According to ML-r2SCAN+rVV10 with HSE06 band edges, LiI(100) grown on RuIn₃(101) has a valence offset (film less substrate) of -2.4 eV.
At the ML-r2SCAN+rVV10 with HSE06 band edges level, Th₃P₄(110) grown on KTbS₂(0001), lattice match 2 (remark: 4f levels left out) shows a valence offset (film less substrate) of 0.8 eV.
At the ML-r2SCAN+rVV10 with HSE06 band edges level, ZnSiN₂(100) grown on hexagonal BN(0001) shows a valence offset (film less substrate) of -0.4 eV.
According to ML-r2SCAN+rVV10 with HSE06 band edges, Fd-3m CoAl2O4(110) on F-43m VFeSb(110) has a valence offset (film less substrate) of -1.9 eV.
According to ML-r2SCAN+rVV10 with HSE06 band edges, Cs₂S₃(010) grown on K₂Se(110), lattice match 2 has a valence offset (film less substrate) of 0.1 eV.
At the ML-r2SCAN+rVV10 with HSE06 band edges level, Mg₃P₂(100) grown on TiO₂(112) [I4₁/amd] shows a valence offset (film less substrate) of 2.7 eV.
According to ML-r2SCAN+rVV10 with HSE06 band edges, RuP₂(001) grown on RuGa₂(010) has a valence offset (film less substrate) of -0.8 eV.
At the ML-r2SCAN+rVV10 with HSE06 band edges level, Pm-3m KZnF3(110) on I4mm BaSrTi2O6(100) [perovskite (110)] shows a valence offset (film less substrate) of -1.8 eV.